These notes report only estimates from a machine-learned model of what the named methods would give, not calculations or measurements. Some random noise has been added.

Checked the ML-HSE06 binding energy (positive if they attract) (between neutral defects) for the N–Mn complex (N_Si–Mnᵢ) in diamond cubic Si and got 1.71 eV.
For the impurity-modified work of separation for the Zn (0001)/β-YF3-type YF3 (010) interface after the addition of Mg impurities at 7.2e14 cm⁻² (remark: this method failed a lab check: a work of adhesion's change between two substrates), the ML-r²SCAN+rVV10 value is about 0.7 J m⁻².
We consider Mn on Al's site next to interstitial vanadium in wurtzite AlN (P63mc), for which the ML-HSE06 binding energy of the complex for neutral defects (positive = bound) is 2.5 eV.
For reference, the ML-r²SCAN+rVV10 relaxed work of separation (impurity left on the energetically preferred surface) for the Au (001)/FeSi-type CoSi (110) stack with Ti at an areal density of 8.6 nm^-2 between the layers (remark: this method has passed no lab check, and failed one on pairs that react) is 3.8 J m⁻².
What does ML-r²SCAN give for the relaxed adhesion energy (work per area to split the interface, minimized over which surface keeps the impurity) of the Ag (111)/rock salt-type VN (001) junction incorporating Mg at a coverage of 0.33 ML (remark: not checked against measurements)? 0.99 J m⁻².
For the Rh (001)/rutile-type IrO2 (100) boundary decorated with Al at an areal density of 10.6 nm^-2 (remark: this method has passed no lab check, and failed one on pairs that react), we find the ML-r²SCAN+rVV10 impurity-modified work of separation to be 4.1 J m⁻².
The pair binding energy (neutral defects, positive = bound) that ML-HSE06 assigns to the silver-sodium pair (Agᵢ–Naᵢ) in silicon is 0.9 eV.
What does ML-HSE06 give for the binding energy (isolated defects minus complex) for neutral pair from neutral constituents of Fe at the Ge position neighboring the Fe interstitial in zinc blende Si$_{0.5}$Ge$_{0.5}$ (long-range-ordered alloy)? about 1.9 eV.
For Pd (001) bonded to HfO2 (-111) (baddeleyite type) with C at an areal density of 11.5 nm^-2 in between (remark: this method failed a lab check: a work of adhesion's change between two substrates), the relaxed film-substrate work of separation expected from ML-r²SCAN+rVV10 is about 0.77 J m⁻².
